# Surrogate-model predictions for real and hypothetical materials (not calculations)

[ML-r2SCAN+rVV10] rhombohedral KGeSb in R-3m: CBM effective mass = 0.243 mₑ
[ML-r2SCAN+rVV10] triclinic Ga3SbAs2 in P-1: CBM effective mass = 0.081 mₑ
[ML-r²SCAN] orthorhombic RbSc3O5 in Pnma: CBM effective mass = 2.03 mₑ
[ML-r²SCAN] monoclinic RbK2PbF8 in P2/m: CBM effective mass = 12.6 mₑ